{"compound": "Ag₃Mg₂Mn", "space_group": "P6₃/mmc, hexagonal", "method": "ML-r²SCAN", "intensity reflection coefficient at 550 nm [%]": 71}
{"compound": "Bi₃Zr", "space_group": "I4/mmm, tetragonal", "method": "ML-r2SCAN+rVV10", "intensity reflection coefficient at 550 nm [%]": 63}
{"compound": "Hf3Cu4Ge4", "space_group": "Immm", "method": "ML-r²SCAN", "intensity reflection coefficient at 550 nm [%]": 49}
{"compound": "InTeTm₂", "space_group": "Cmcm, orthorhombic", "method": "ML-r²SCAN", "intensity reflection coefficient at 550 nm [%]": 39}
{"compound": "Cu₁₂Ga₁₂In₅Rh₃", "space_group": "C222, orthorhombic", "method": "ML-r²SCAN", "intensity reflection coefficient at 550 nm [%]": 67}
{"compound": "LaMg₄Sr₃", "space_group": "P4/mmm, tetragonal", "method": "ML-r²SCAN", "intensity reflection coefficient at 550 nm [%]": 56}
{"compound": "LiPr2Ni2", "space_group": "Immm", "method": "ML-r²SCAN", "intensity reflection coefficient at 550 nm [%]": 58}
{"compound": "SrCaGa4Ir9Pt9", "space_group": "P4/mmm", "method": "ML-r²SCAN", "intensity reflection coefficient at 550 nm [%]": 60}
{"compound": "Nb3Mn3GeSiB", "space_group": "P-6", "method": "ML-r²SCAN", "intensity reflection coefficient at 550 nm [%]": 53}
{"compound": "AuNb₂Te₆", "space_group": "C2/m, monoclinic", "method": "ML-r2SCAN+rVV10", "intensity reflection coefficient at 550 nm [%]": 40}
{"compound": "Rh2Cu3Zn", "space_group": "R-3m", "method": "ML-r²SCAN", "intensity reflection coefficient at 550 nm [%]": 63}
{"compound": "Al₂MgP₃Pt₇", "space_group": "I4̄m2, tetragonal", "method": "ML-r²SCAN", "intensity reflection coefficient at 550 nm [%]": 55}